Estimates, from a fitted model

Columns: ML-estimated ionization potential I_p [eV]; ML-estimated melting temperature [K]; ML-estimated shear modulus [GPa]; ML-estimated formation enthalpy [eV/atom]; ML-estimated bandgap [eV]
SrMg2P2: 4.6 1800 42 -1.13 2.1
SnCH5Cl3N2: 6.8 450 6.0 -0.49 3.4
AlCuSeN: 5.4 1400 42 -0.63 1.5
Cs2Dy2Ru3Se6S4: 4.5 1300 17 -1.14 0.9
CdAgP: 5.0 1000 30 -0.11 0.51
Ga5Cl9: 7.8 450 6.2 -1.31 4.7
Al6SnSe11: 6.5 1300 18 -1.00 2.5
CsPrSe4: 4.0 1200 16 -1.37 1.7
monoclinic selenium diiodide [C2/m, No. 12]: 5.9 420 6.5 0.04 1.5